Surrogate-model predictions

Crystal, Method, Remark, Work of separation [J/m²]
P63/mmc Be(0001) on I4/mcm Nb5Ge3(211), surrogate r2SCAN+rVV10, -, 3.39
Ca(110) on KNdTe2(10-14), surrogate r2SCAN+rVV10, this method failed a lab check: work of separation, 0.7
PtSe2(0001) on Ir2Si(001), surrogate r2SCAN+rVV10, -, 1.25
YPO4(100) on Th2N2Te(101), surrogate r2SCAN+rVV10, -, 0.8
TiN(100) on KMnF3(100), surrogate r2SCAN+rVV10, this method failed a lab check: work of separation, 1.95
CaAg(010) on hexagonal CdS(10-10), surrogate r2SCAN+rVV10, this method failed a lab check: work of separation, 1.44
TiSi2(010) (Fddd) on In(110), surrogate r2SCAN+rVV10, -, 1.58
Zr(10-10) on Nb3Si2(100), surrogate r2SCAN+rVV10, -, 4.12
FePt(001) on BaWO4(112), surrogate r2SCAN+rVV10, this method failed a lab check: work of separation, 0.99
AuZn(100) on HfH2(112), surrogate r2SCAN+rVV10, -, 2.57
Pm-3n Mo3Ge(100) on P63/mmc Hf2S(0001), surrogate r2SCAN+rVV10, -, 4.13
TlInS2(0001) on GeSe(100), surrogate r2SCAN+rVV10, -, 0.26
LiAlO2(100) with a Ga(010) overlayer, surrogate r2SCAN+rVV10, this method failed a lab check: a work of adhesion's change between two substrates, 0.35
Pt2Si3(0001) on NdMg2(111), surrogate r2SCAN+rVV10, -, 3.03
CaAg(010) on CuAl(001), surrogate r2SCAN+rVV10, -, 2.05
ZnSiAs2(100) on AlInP2(001) [zincblende (100)], surrogate r2SCAN+rVV10, -, 0.83
Fm-3m ScSe(100) on C2/m TiO(20-1), surrogate r2SCAN+rVV10, -, 1.19
R-3 ZnGeO3(0001) on P212121 As2O5(101), surrogate r2SCAN+rVV10, -, 0.92
Nb3Sn(110) on RhSi(110), surrogate r2SCAN+rVV10, -, 4.49
Ir(001) on Ti-ended Ti5Si3(10−11) (Mn5Si3 structure), surrogate r2SCAN+rVV10, "this method has passed no lab check, and failed one on pairs that react", 6.02
Immm K2PtS2(011) on Pmc21 InGaN2(100) [wurtzite (11-20)], surrogate r2SCAN+rVV10, -, 0.7
Nb3Au(111) on rhombohedral MoS2(0001), surrogate r2SCAN+rVV10, this method failed a lab check: work of separation, 1.48
Zr2InN(10-10) on TiO2(110) (P4_2/mnm), surrogate r2SCAN+rVV10, this method failed a lab check: work of separation, 1.69
Hf5Si3(10-10) on LaScO3(100), surrogate r2SCAN+rVV10, this method failed a lab check: work of separation, 2.41